Estimates, from a fitted model

# ML-estimated band gap [eV]; ML-estimated isotropic shear modulus [GPa]; ML-estimated polycrystalline bulk modulus [GPa]; ML-estimated heat of formation [eV/atom]
Cs2NaRhCl6 (Fm-3m) = 2.2, 12, 22.3, -1.74
HgICl = 3.1, 6.2, 13.3, -0.53
Rb2Hg3Ge2Se8 = 2.0, 11, 20.0, -0.58
Ca2H3I = 3.2, 26, 35.1, -0.95
Ca2Sb7O14F = 3.3, 26, 47.2, -1.92
BaBrCl = 6.9, 15, 31.6, -2.83
Ta11(ZnO15)2 = 4.3, 58, 197, -2.97
Al1.22As0.78Te0.006 = 1.4, 35, 68, -0.36